A fitted model's guesses for materials that may not exist:

Within ML-r²SCAN+rVV10, orthorhombic Mn₂MgGe₄Se₁₁ (space group Cmm2) (temperature: 300 K) is found to have a percentage contribution of tunneling to thermal conductivity of 10.1.
Within ML-r²SCAN+U, monoclinic Ni₄AlRb₂BO₁₂ (space group P2₁/c) (temperature: 300 K) is found to have a percentage contribution of tunneling to thermal conductivity of 4.6.
Within ML-r²SCAN+rVV10, tetragonal Ca₄Li₂Na₂Sb₃As (space group P4₂/nnm) (temperature: 300 K) is found to have a percentage contribution of tunneling to thermal conductivity of 8.9.
Within ML-r2SCAN meta-GGA, hexagonal AlMgCe₃S₇ (space group P6₃) (temperature: 300 K) is found to have a percentage contribution of tunneling to thermal conductivity of 12.5.
monoclinic CoNiGe₂O₆ (space group C2/c) (temperature: 300 K) was studied in ML-r²SCAN+U, where its percentage contribution of tunneling to thermal conductivity equals 3.5.
orthorhombic MgVSe₅As (space group P2₁2₁2₁) (temperature: 300 K) was studied in ML-r2SCAN meta-GGA, where its percentage contribution of tunneling to thermal conductivity equals 14.8.
Within ML-r2SCAN meta-GGA, orthorhombic Tm₂BaO₄ (space group Pnma) (temperature: 300 K) is found to have a percentage contribution of tunneling to thermal conductivity of 5.7.
hexagonal LaPO₃ (space group P6₃cm) (temperature: 300 K) was studied in ML-r²SCAN+U, where its percentage contribution of tunneling to thermal conductivity equals 8.8.